Machine-learning estimates, not calculations

monoclinic HfO2 [P21/c], Li_i defect and Li at an interstitial site side by side
functional: ML-predicted HSE06
remark: shallow levels aren't counted
+2/0 thermodynamic level (from VBM): 4.99 eV

wurtzite AlN, I at a site normally held by N and substitutional Na on the Al site side by side
functional: ML-estimated HSE06
remark: shallow levels aren't counted
+1/0 ionization level above the VBM: 1.04 eV

α-quartz SiO2 [P3221], As-on-O substitution in the first coordination shell of one N atom in place of a host O atom
functional: estimated HSE06
remark: shallow levels aren't counted
+3/+2 charge-state transition energy above the VBM: 0.3 eV

monoclinic ZrO2, Si_Zr-Fe_i complex
functional: estimated HSE06
remark: shallow levels aren't counted
transition level above valence band (+1/0): 3.71 eV

4H-SiC [P63mc], nearest-neighbour configuration of the Ru_C substitutional defect and substitutional C on the Si site
functional: estimated HSE06
remark: shallow levels aren't counted
(0/-1) level measured from the valence band maximum: 2.7 eV

beta-Ga2O3 [C2/m], H_i defect and substitutional As on the O site on neighbouring sites
functional: ML-predicted HSE06
remark: shallow levels aren't counted
+4/+2 level, VBM-referenced: 1.35 eV